# Approximate values from a learned model for known or invented materials

Task: estimate the ML-DFT (r2SCAN) result for ScCrTeO6 (P-31c) (at 300 K).
Answer: lattice thermal diffusivity 6 mm²/s

Task: estimate the ML-DFT (r2SCAN) result for cubic sodium selenoantimonate (Na$_{3}$SbSe$_{4}$) (I$\bar{4}$3m).
Answer: largest clamped film e31f 1.5 C/m²

Q: What does ML-DFT (r2SCAN) give for tetragonal SbRh$_{2}$Al$_{3}$ (P4/mmm)?
A: The lowest plasmon is 19 eV.

Q: What does ML-DFT (r2SCAN) give for orthorhombic ThTi$_{2}$Cu$_{15}$SnPd$_{2}$ (Immm)?
A: The largest atomic moment is 0.5 μB.

Task: estimate the ML-r2SCAN+rVV10 shifted to the HSE06 gap result for monoclinic CsNaCe$_{2}$Se$_{4}$ (P2/m).
Answer: predicted onset above band gap 0.15 eV

Task: estimate the ML-DFT (r2SCAN) result for orthorhombic CsLaCu$_{4}$As$_{2}$P$_{2}$ (Cmcm).
Answer: transverse sound speed 2.3 km/s

Q: What does ML-r2SCAN+U give for monoclinic AgVNO$_{5}$ (C2/m)?
A: The elastic constant (C11) is 80 GPa.

Q: What does ML-hybrid DFT (HSE06) give for K4UO2(VO4)2 (P42/nmc)?
A: The refractive index is 1.7.

Task: estimate the ML-DFT (r2SCAN) result for orthorhombic ErMoC$_{2}$ (Pnma).
Answer: colour CIELAB (L*) 75

Q: What does ML-HSE06 with spin–orbit coupling give for the interface of Si$_{1-x}$Ge$_{x}$ (x = 0.65625) with Si, (110) orientation, at the in-plane lattice constant of Si$_{0.5625}$Ge$_{0.4375}$?
A: The predicted second layer's gap is 1.0 eV.

Task: estimate the ML-DFT (r2SCAN) result for monoclinic Y$_{4}$TiAlCo$_{3}$ (C2/m).
Answer: sunlight absorbed by an opaque piece 43 %

Task: estimate the ML-r2SCAN+U shifted to the HSE06 gap result for triclinic BaNiAs$_{2}$O$_{7}$ (P$\bar{1}$).
Answer: refractive index at 589 nm 1.8

Q: What does ML-r2SCAN+rVV10 give for orthorhombic Sr$_{2}$Ti$_{3}$Bi$_{3}$ (Cmcm)?
A: The cohesive energy is 3.8 eV/atom.

Task: estimate the ML-DFT (r2SCAN) result for SrNi3P (P4mm).
Answer: interband ε2 (0.75 eV) 33

Task: estimate the ML-DFT (r2SCAN) result for orthorhombic CaPt$_{5}$Ni$_{7}$ (Imm2).
Answer: least unscreened plasma energy over polarisations 3.3 eV

Task: estimate the ML-r2SCAN+U+rVV10 result for triclinic Y$_{24}$Cu$_{7}$NiO$_{48}$ (P$\bar{1}$).
Answer: minimum lattice thermal conductivity 1.4 W/(m K)